Surrogate-model predictions

ML-estimated r²SCAN+rVV10 run on ZrMo2 (100)/FePd (001) junction finished: work per unit area to separate the interface into two free surfaces = 4.9 J/m2
ML-estimated r²SCAN+rVV10 run on Fm-3m TaN(100) on Fm-3m Fe3Si(110) finished: work per unit area to separate the interface into two free surfaces = 2.9 J/m2
ML-estimated r²SCAN+rVV10 run on I4/mmm ZrAl3(101) on R-3m LiPb(11-20) finished: work per unit area to separate the interface into two free surfaces = 1.5 J/m2
ML-estimated r²SCAN+rVV10 run on PtGe (001)/Ti2N (111) junction finished: work per unit area to separate the interface into two free surfaces = 3.2 J/m2
ML-estimated r²SCAN+rVV10 run on Pm-3m SmRh(100) on Pm-3m BaMoO3(100) finished: work per unit area to separate the interface into two free surfaces = 3.1 J/m2
ML-estimated r²SCAN+rVV10 run on I4/mcm Cr5B3(001) on P63/mmc Dy(10-10) finished: work per unit area to separate the interface into two free surfaces = 4 J/m2
ML-estimated r²SCAN+rVV10 run on AgMg(110) on SiO2(001) (α-cristobalite structure) (remark: this method failed a lab check: a work of adhesion's change between two substrates) finished: reversible work per unit area to separate the interface into two free surfaces = 1.9 J/m2
ML-estimated r²SCAN+rVV10 run on RbHgF3 (100)/HgCdTe2 (001) [zincblende (100)] junction finished: work per unit area to separate the interface into two free surfaces = 0.5 J/m2